A fitted model's guesses for possibly hypothetical materials (not simulated directly)

[ML-r²SCAN] orthorhombic Al1 Co2 Fe2 Ga1 Y2 (No. 42): reflectance (650 nm) = 56 %
[ML-r²SCAN] rhombohedral Bi4 Hf23 P11 Sb2 (No. 160): reflectance (650 nm) = 52 %
[ML-r²SCAN] monoclinic Ag1 Ca4 Mg26 (No. 12): reflectance (650 nm) = 83 %
[ML-r²SCAN] ZrTaSb (I4/mmm): reflectance (650 nm) = 53 %